Estimated by a model fitted to DFT

bixbyite diindium trioxide, Fe_i–F_O center by estimated HSE06 hybrid DFT => binding energy Eb for F_O^+ + Fe_i^+ -> (F_O-Fe_i)^2+ (positive = bound) -0.38 eV
monoclinic hafnium(IV) oxide, N_i–As_Hf center by ML-estimated HSE06 hybrid DFT => binding energy Eb for As_Hf^+ + N_i^+ -> (As_Hf-N_i)^2+ (positive = bound) 0.75 eV
monoclinic zirconium(IV) oxide (space group No. 14), Mn hopping between interstitial positions, +4 charge state by estimated r2SCAN meta-GGA => migration barrier 2.49 eV
wurtzite aluminium nitride, N_i–Nb_Al center by surrogate HSE06 hybrid DFT (remark: shallow levels aren't counted) => (0/-) CTL above the VBM 3.79 eV
4H-carborundum, Na_i–Ga_Si center by estimated HSE06 hybrid DFT => binding energy Eb for Ga_Si^- + Na_i^+ -> (Ga_Si-Na_i)^0 (positive = bound) 0.67 eV
cuprite red copper oxide (space group No. 224), Cr hopping between interstitial positions, +3 charge state by ML-estimated HSE06 hybrid DFT => migration barrier 0.66 eV
MgO (space group Fm-3m), Na migration by the vacancy mechanism, rock-salt, on Mg's site, paired with a vacancy of Mg, charge -3 by ML-predicted r2SCAN meta-GGA => migration barrier 2.12 eV
monoclinic indium gallium zinc oxide (InGaZnO4) (space group No. 10), Se_O–Al_Ga center, ordered mixed crystal by estimated HSE06 hybrid DFT => binding energy Eb for Al_Ga^0 + Se_O^+ -> (Al_Ga-Se_O)^+ (positive = bound) 0.02 eV
CuAu-I ordered InGaAs2 (space group P-4m2), Be on Ga's site next to N on As's site, an ordered alloy by ML-predicted HSE06 hybrid DFT => binding energy Eb for neutral pair from neutral constituents (positive = bound) 0.03 eV
2H-WSe2 (space group P63/mmc), Ca on W's site next to interstitial W by surrogate HSE06 hybrid DFT (remark: shallow levels aren't counted) => (0/-) CTL above the VBM 0.69 eV
cubic diamond (carbon), C_i–Si_C center by ML-HSE06 hybrid DFT => binding energy Eb for Si_C^0 + C_i^0 -> (Si_C-C_i)^0 (positive = bound) 1.21 eV
β-trisilicon tetranitride (space group No. 176), C_Si–As_N center by ML-predicted HSE06 hybrid DFT (remark: shallow levels aren't counted) => (+/0) CTL above the VBM 1.27 eV
wurtzite zinc monoxide (space group No. 186), diffusion of O-site Si via O vacancies, -2 charge state by ML-estimated r2SCAN meta-GGA => migration barrier 3.06 eV
hexagonal lanthanum sesquioxide, Vac_O–Li_La center by ML-HSE06 hybrid DFT => binding energy Eb for Li_La^2- + Vac_O^2+ -> (Li_La-Vac_O)^0 (positive = bound) 1.15 eV
rutile germanium(IV) oxide (space group No. 136), F_O–Ag_Ge center by ML-HSE06 hybrid DFT => binding energy Eb for neutral pair from neutral constituents (positive = bound) 3.98 eV
rhombohedral LaAlO3 (space group R-3c), vacancy of Al next to interstitial Na by surrogate HSE06 hybrid DFT (remark: shallow levels aren't counted) => (0/2-) CTL above the VBM 0.99 eV